Q: What does ML-r2SCAN+rVV10 give for the KCu2Au3 (20-21) surface (space group P6/mmm, hexagonal)?
A: The E_vac − EF is 3.8 eV.

Task: estimate the ML-DFT (r2SCAN) result for BaCa2Y2Al5Pt3 (space group P4/mmm, tetragonal).
Answer: predicted bandgap 0.0 eV

Q: What does an ML model of a dielectric-dependent hybrid + SOC give for the Ca0.5Pb0.5Zr0.75Sn0.25O3–Ba0.5Ca0.5Zr0.25Hf0.75O3 heterointerface on Sr0.5Ca0.5Zr0.5Ti0.5O3(001) (remark: this method failed a lab check)?
A: The valence band discontinuity ΔEv (positive if higher in Ca0.5Pb0.5Zr0.75Sn0.25O3) is 1.5 eV.

Q: What does an ML model of a learned potential give for a-Mg0.17As0.67Sb0.16?
A: The mass density ρm is 4.7 g/cc.